{"compound": "orthorhombic ZrCu5Au6", "space_group": "Cmmm", "method": "ML-r²SCAN", "free-carrier plasma frequency [eV]": 4.70}
{"compound": "monoclinic MgPd5Au6", "space_group": "Cm", "method": "ML-r²SCAN", "free-carrier plasma frequency [eV]": 5.41}
{"compound": "orthorhombic Ca6Pd5Au", "space_group": "Immm", "method": "ML-r²SCAN", "free-carrier plasma frequency [eV]": 4.61}
{"compound": "rhombohedral Sr5La9Mg10Zn12Pd4", "space_group": "R-3", "method": "ML-r²SCAN", "free-carrier plasma frequency [eV]": 1.94}
{"compound": "hexagonal Ag2Au5Zn", "space_group": "P-6m2", "method": "ML-r²SCAN", "free-carrier plasma frequency [eV]": 7.43}
{"compound": "SrY3In7Ag2Rh", "space_group": "Imm2", "method": "ML-r²SCAN", "free-carrier plasma frequency [eV]": 2.86}
{"compound": "Y3CoPd2Ga3", "space_group": "P-62m", "method": "ML-r²SCAN", "free-carrier plasma frequency [eV]": 3.16}
{"compound": "Ti4NiZn3", "space_group": "Pnnm", "method": "ML-r²SCAN", "free-carrier plasma frequency [eV]": 2.47}
{"compound": "trigonal Ca6IrAu", "space_group": "P-31c", "method": "ML-r²SCAN", "free-carrier plasma frequency [eV]": 2.22}
{"compound": "tetragonal Rh9CuGa2", "space_group": "P4/mmm", "method": "ML-r²SCAN", "free-carrier plasma frequency [eV]": 4.55}
{"compound": "orthorhombic Y3InAu2", "space_group": "Amm2", "method": "ML-r²SCAN", "free-carrier plasma frequency [eV]": 3.12}
{"compound": "cubic Co5Si9P", "space_group": "Pm-3m", "method": "ML-r²SCAN", "free-carrier plasma frequency [eV]": 4.76}
{"compound": "monoclinic Zr2Np4Sc6Au3C5", "space_group": "Pm", "method": "ML-r²SCAN", "free-carrier plasma frequency [eV]": 1.42}
{"compound": "rhombohedral Mg3Co9Ni10Rh2", "space_group": "R-3c", "method": "ML-r²SCAN", "free-carrier plasma frequency [eV]": 4.13}
{"compound": "Ti5Ni4Ir", "space_group": "P4/mmm", "method": "ML-r²SCAN", "free-carrier plasma frequency [eV]": 4.12}
{"compound": "Sc5CS5", "space_group": "C2/m", "method": "ML-r²SCAN", "free-carrier plasma frequency [eV]": 2.89}
{"compound": "rhombohedral BaIr2Cu", "space_group": "R-3m", "method": "ML-r²SCAN", "free-carrier plasma frequency [eV]": 3.61}
{"compound": "tetragonal Ba3Ca3In11Fe6", "space_group": "I4/mmm", "method": "ML-r²SCAN", "free-carrier plasma frequency [eV]": 2.26}
{"compound": "Sr2Mg", "space_group": "Fm-3m", "method": "ML-r²SCAN", "free-carrier plasma frequency [eV]": 3.34}
{"compound": "rhombohedral Li4Au2InSn", "space_group": "R3m", "method": "ML-r²SCAN", "free-carrier plasma frequency [eV]": 6.47}
{"compound": "K4Pu3ZrS8", "space_group": "R-3m", "method": "ML-r²SCAN+rVV10", "free-carrier plasma frequency [eV]": 0.71}
{"compound": "orthorhombic La6ScPd10Au", "space_group": "Cmmm", "method": "ML-r²SCAN", "free-carrier plasma frequency [eV]": 3.01}
{"compound": "tetragonal Ba7Sr14Ni14Ru5W", "space_group": "P4/mbm", "method": "ML-r²SCAN", "free-carrier plasma frequency [eV]": 1.40}
{"compound": "La4SnTe3", "space_group": "Cmmm", "method": "ML-r²SCAN", "free-carrier plasma frequency [eV]": 3.41}